These calculated values have been blurred a little, so none is exact.

The table lists the approximate HSE06 metastable transition level above valence band (0/-1) for the (Mg_Hf–F_O) defect complex in baddeleyite-type hafnium oxide as 0.82 eV.
Result for the (V_N–Si_N) defect complex in beta-silicon nitride, approximate r2SCAN level, metastable transition level above valence band (0/-1): about 2.27 eV.
Within approximate PBE0, the metastable transition level above valence band (+2/+1) for the (Zr_La–Hf_La) defect complex in hexagonal lanthanum oxide (P-3m1) comes to about 5.5 eV.
Evaluating the metastable transition level above valence band (0/-1) for F on N's site next to Mg on Ga's site in wurtzite GaN (P63mc) with approximate HSE06 gives about 3.1 eV.
What does approximate HSE06 give for the metastable transition level above valence band (+5/+4) of the (Zr_Hf–C_O) defect complex in monoclinic hafnium oxide? 1.7 eV.
Within the approximate r2SCAN approximation, the metastable transition level above valence band (0/-1) for the (V_Al–Sr_La) defect complex in rhombohedral lanthanum aluminate (R-3c) (remark: the host may rearrange around Sr_La–v_Al(0)) takes the value about 0.3 eV.
According to approximate r2SCAN, the metastable transition level above valence band (-1/-2) for Ga_Al in corundum (alumina) (remark: some electrons of Ga_Al(-2) may be the host's own) equals 6.58 eV.
The approximate r2SCAN prediction for the metastable transition level above valence band (+2/+1) of C on B's site next to Si on B's site in BN (F-43m) is 3.38 eV.
What does approximate HSE06 give for the metastable transition level above valence band (+4/+3) of the (N_O–Al_Mg) defect complex in magnesium oxide (remark: Al_Mg–N_O(+4) may not be converged)? 0.10 eV.
Approximate r2SCAN metastable transition level above valence band (0/-1) for La on Hf's site next to La on Hf's site in HfO2 (Pca21): about 0.48 eV.
According to approximate HSE06, the metastable transition level above valence band (0/-1) for the (Y_Hf–Y_Hf) defect complex in ordered Hf₀.₅Zr₀.₅O₂ (Pc, ordered mixed crystal) equals 1.2 eV.
The approximate r2SCAN result for the metastable transition level above valence band (+2/+1) of Mo on In's site next to a vacancy of In in bixbyite In2O3 (Ia-3) is 0.23 eV.
This section concerns the (V_O–Mg_Zn) defect complex in zinc oxide, whose metastable transition level above valence band (+1/0) in approximate HSE06 is about 1.3 eV.
Applied to the (V_As–C_As) defect complex in gallium arsenide, approximate HSE06 gives the metastable transition level above valence band (+2/+1) as about 0.32 eV.
Within approximate HSE06, the metastable transition level above valence band (+1/0) for the (V_N–B_Si) defect complex in disilicon dinitride oxide (Cmc2₁) (remark: B_Si–v_N can rearrange into a lower defect) comes to 1.22 eV.
The approximate HSE06 value of the metastable transition level above valence band (-1/-2) for the (V_Al–Be_Al) defect complex in aluminum arsenide (remark: Be_Al–v_Al can rearrange into a lower defect) is 0.99 eV.
Entry for the (V_Cd–Ga_Cd) defect complex in cadmium telluride: approximate r2SCAN metastable transition level above valence band (0/-1) = -0.22 eV.
